Estimates, from a fitted model

# ML-estimated bandgap [eV]; ML-estimated volume per atom V₀ [Å³]; ML-estimated thermal conductivity [W/m·K]
LiTiAsO₅ | 3.49 11.6 3.51
Ag₂SiTeO₆ | 2.45 12.6 1.93
P₂Se₂.₉Te₀.₁ | 2.21 26 1.44
Na₈H₇CuO₂S | 3.07 14.9 1.91
cesium strontium chloride (CsSrCl₃) | 7.78 35 1.05
MnGaAsS₄ | 2.30 23 1.60
Rb₃YCo₂Re₂O₉ | 1.24 15.1 2.09
BaCoSF | 1.27 18.9 2.13
AgTl₀.₀₅In₀.₉₅O₂ | 2.48 14.7 5.9
Sr1.6Ba0.4V2O7 | 2.98 15.1 1.73
In₄HgSb₄Se | 0.13 33 1.83
Cs₃Co₃Pb₂Cl₁₃ | 3.37 29 0.58
AgGaOsS₄ | 1.14 19.2 1.49
Pr2Sn2S2O5 | 2.63 16.7 3.29
Mg₄SbPO (space group I4mm) | 1.42 18.5 2.23
Na₂PtS₂ | 1.52 20 1.92